# Properties predicted by machine learning

- Ni5Be3 (P4/mmm): ML-r2SCAN elastic constant (C33) 287 GPa
- Ca2Pt3InGe4 (P-4m2): ML-r2SCAN mean interband ε2 from 800 to 2500 nm 27.7
- Ba4RhNBr2 (P2/m): ML-r2SCAN+rVV10 net moment 0.000 μB per atom
- Ag (100) deposited on AlSb (111)A, fit 2: ML-r2SCAN+rVV10 with HSE06 band edges (remark: this method failed a lab check) hole barrier 0.53 eV
- Th3MnSi5 (Fdd2): ML-r2SCAN absorption of a small sphere in water (400 to 700 nm) 12.8 μm²/μm³
- RaV3Se8 (C2221): ML-r2SCAN+rVV10 elastic constant (C13) 19 GPa
- GaCuAg2Ge (P4/mbm): ML-r2SCAN interband ε2 (5 eV) 4.80
- Mg3Zn2As4 (C2/m): ML-r2SCAN absorption of a small sphere in water (700 to 1350 nm) 2.45 μm²/μm³